Surrogate-model predictions

orthorhombic CuTe(001) on a trigonal Co<sub>2</sub>AlSi<sub>2</sub>(01-11) substrate / ML-r²SCAN+rVV10 / ideal work of separation 0.6 J/m^2
tetragonal MgF<sub>2</sub>(110) on an orthorhombic MgB<sub>7</sub>(011) substrate / ML-r²SCAN+rVV10 / ideal work of separation 1.2 J/m^2
Pnma TiSi(001) on P-3m1 HfS2(0001) / ML-r²SCAN+rVV10 (remark: this method failed a lab check: work of separation) / ideal work of separation 0.9 J/m^2
cubic InSb(110) on a cubic K<sub>2</sub>Se(110) substrate / ML-r²SCAN+rVV10 / ideal work of separation 0.4 J/m^2
hexagonal PdTe(10-10) on a GaSe(0001) [P6<sub>3</sub>/mmc] substrate / ML-r²SCAN+rVV10 (remark: this method failed a lab check: work of separation) / ideal work of separation 0.3 J/m^2
Ag(001)/Si-terminated RuSi(111) / ML-r²SCAN+rVV10 (remark: this method has passed no lab check, and failed one on pairs that react) / ideal work of separation 2.3 J/m^2
cubic ZrN(100) on a hexagonal PbI<sub>2</sub>(0001) substrate / ML-r²SCAN+rVV10 (remark: this method failed a lab check: work of separation) / ideal work of separation 0.5 J/m^2
RbLaS₂ (0001) [R3̄m]/MgH₂ (110) [P4₂/mnm] / ML-r²SCAN+rVV10 / ideal work of separation 0.2 J/m^2
P63/mmc Ti2InN(0001) on P63/mcm Sc5Ge3(0001) / ML-r²SCAN+rVV10 / ideal work of separation 3.6 J/m^2
tetragonal LaCuOS(001) on an orthorhombic SiS<sub>2</sub>(010) substrate / ML-r²SCAN+rVV10 / ideal work of separation 0.6 J/m^2
rhombohedral RbHoS<sub>2</sub>(11-20) on a tetragonal BaO<sub>2</sub>(001) substrate / ML-r²SCAN+rVV10 / ideal work of separation 0.6 J/m^2
Pmmn Cu3Al(021) on P4/mmm TiAl(110) / ML-r²SCAN+rVV10 / ideal work of separation 3.2 J/m^2
orthorhombic K<sub>2</sub>PtS<sub>2</sub>(011) on a hexagonal CaAgP(10-10) substrate / ML-r²SCAN+rVV10 / ideal work of separation 0.6 J/m^2
I-43d Bi4Ge3O12(110) on F-43m ZnTe(110) / ML-r²SCAN+rVV10 / ideal work of separation 0.5 J/m^2
Fd-3m YPt2(110) on Cmce BaB2Se6(001) / ML-r²SCAN+rVV10 (remark: this method failed a lab check: work of separation) / ideal work of separation 1.1 J/m^2
F-43m InSb(110) on R-3m NaScO2(10-14) / ML-r²SCAN+rVV10 / ideal work of separation 0.4 J/m^2
Fd-3m HfMo2(100) on Fm-3m YH2(110) / ML-r²SCAN+rVV10 / ideal work of separation 3.1 J/m^2
Fm-3m SrF2(110) on Amm2 BaTiO3(100) / ML-r²SCAN+rVV10 / ideal work of separation 1.4 J/m^2
hcp Er(10-10) on a B32 LiGa(111) substrate / ML-r²SCAN+rVV10 / ideal work of separation 1.8 J/m^2
Fm-3m LaMg3(111) on R-3m NaLuS2(0001) / ML-r²SCAN+rVV10 (remark: this method failed a lab check: work of separation) / ideal work of separation 1 J/m^2
rhombohedral ZnGeO<sub>3</sub>(0001) on a trigonal Ge<sub>2</sub>As<sub>2</sub>Te<sub>5</sub>(0001) substrate / ML-r²SCAN+rVV10 / ideal work of separation 0.6 J/m^2
cubic La<sub>2</sub>Hf<sub>2</sub>O<sub>7</sub>(110) on a cubic CdF<sub>2</sub>(110) substrate / ML-r²SCAN+rVV10 / ideal work of separation 1.3 J/m^2
face-centered cubic Pt(100) on an orthorhombic Zr<sub>3</sub>AlN(010) substrate / ML-r²SCAN+rVV10 / ideal work of separation 6.2 J/m^2
Co(0001)/CaMoO<sub>4</sub>(112) / ML-r²SCAN+rVV10 (remark: this method failed a lab check: a work of adhesion's change between two substrates) / ideal work of separation 0.9 J/m^2
tetragonal TiAlN<sub>2</sub>(001) [rock salt (100)] on a B2 PrCd(111) substrate / ML-r²SCAN+rVV10 / ideal work of separation 1.5 J/m^2
tetragonal CaHCl(001) on a rhombohedral AlF<sub>3</sub>(11-20) substrate / ML-r²SCAN+rVV10 / ideal work of separation 0.5 J/m^2
body-centered cubic Na(110) on a spinel ZnRh<sub>2</sub>O<sub>4</sub>(100) substrate / ML-r²SCAN+rVV10 (remark: this method failed a lab check: work of separation) / ideal work of separation 2.9 J/m^2
orthorhombic ScGe(111) on a cubic LaRh<sub>2</sub>(100) substrate / ML-r²SCAN+rVV10 / ideal work of separation 2.9 J/m^2
tetragonal Cu<sub>2</sub>ZnGeSe<sub>4</sub>(001) on an orthorhombic CuSbS<sub>2</sub>(001) substrate / ML-r²SCAN+rVV10 / ideal work of separation 0.6 J/m^2
cubic BeS(110) on a tetragonal ZnF<sub>2</sub>(101) substrate / ML-r²SCAN+rVV10 / ideal work of separation 1.5 J/m^2
trigonal HfTe<sub>2</sub>(0001) on a β-BaO<sub>2</sub>H<sub>2</sub>(001) substrate / ML-r²SCAN+rVV10 (remark: this method failed a lab check: work of separation) / ideal work of separation 0.3 J/m^2
hexagonal Nb<sub>3</sub>S<sub>4</sub>(11-20) on a CdI2-type PdTe<sub>2</sub>(0001) substrate / ML-r²SCAN+rVV10 / ideal work of separation 0.6 J/m^2